About these data: all values are estimated by a machine-learned model of the named method and are neither calculated nor measured. Some random noise has been added.

At the ML-predicted r2SCAN+rVV10 level, the interfacial work of separation (both surfaces relaxed, impurity retained by the one that binds it more strongly) for Cu (111) on B-terminated Mo₂B (001) with a sheet density of 9.0e14 Mn atoms per cm² where the two meet (remark: this method has passed no lab check, and failed one on pairs that react) is 4.1 J/m2.
Using ML-predicted r2SCAN+rVV10, we find that the relaxed separation work for Ga (010) in contact with WSi₂ (001) across an interface containing O at an areal density of 13.0 nm^-2 (remark: this method has passed no lab check, and failed one on pairs that react) is 0.9 J/m2.
The value we adopt for the ML-predicted DFT (r2SCAN) work of separation of Bi (0001) on YVO₄ (100) with C at 9.7 atoms per nm² trapped beneath the film (remark: not checked against measurements) is about 0.08 J/m2.
For the separation energy per unit area (after relaxation, impurity kept on the side that minimizes the energy) for CuAu (101) in contact with 4H-structured SiC (11-20) across an interface containing 12.1 N atoms per square nanometre (remark: this method failed its lab check), the ML-predicted r2SCAN+rVV10 value is 1.4 J/m2.
The ML-predicted DFT (r2SCAN) result for the interfacial work of separation of Pd (001) on SrMoO₃ (110) with 1/4 ML of F where the two meet (remark: not checked against measurements) is 0.6 J/m2.
[ML-predicted r2SCAN+rVV10] The relaxed film-substrate work of separation for In (101) on baddeleyite-structured HfO₂ (-111) with a sheet density of 5.3e14 C atoms per cm² where the two meet (remark: this method failed a lab check: a work of adhesion's change between two substrates) is 0.6 J/m2.
Note that the ML-predicted DFT (r2SCAN) relaxed separation work for Sb (0001) on rutile-structured TiO₂ (110) with 4.2e14 atoms/cm² of S trapped beneath the film (remark: not checked against measurements) is 0.06 J/m2.
Modelling Ru (0001) on C-terminated W₂C (110) with O at 0.84 monolayer coverage trapped beneath the film (remark: not checked against measurements) with ML-predicted DFT (r2SCAN), one finds that the interfacial work of separation (both surfaces relaxed, impurity retained by the one that binds it more strongly) is 1.2 J/m2.
Checked the ML-predicted r2SCAN+rVV10 relaxed work of separation for V (110) on V-terminated SrVO₃ (001) with 1.4e15 atoms/cm² of C where the two meet (remark: this method has passed no lab check, and failed one on pairs that react) and got 1.58 J/m2.
Modelling W (110) in contact with IrO₂ (100) across an interface containing 2.4 S atoms per square nanometre (remark: this method has passed no lab check, and failed one on pairs that react) with ML-predicted r2SCAN+rVV10, one finds that the relaxed work of separation (cost per unit area of detaching the film, with the impurity on the more favourable face) is 3.4 J/m2.
In this work, the relaxed adhesion energy (work per area to split the interface, minimized over which surface keeps the impurity) for Na₂O (111) covered first with a sheet density of 5.8e14 P atoms per cm² and then with Ir (111) (remark: not checked against measurements) at the ML-predicted DFT (r2SCAN) level is 0.4 J/m2.
In ML-predicted r2SCAN+rVV10, the separation energy per unit area (after relaxation, impurity kept on the side that minimizes the energy) associated with the Au (111)/CoSi (110) interface with 8.6e14 atoms/cm² of H (remark: this method has passed no lab check, and failed one on pairs that react) is about 1.50 J/m2.
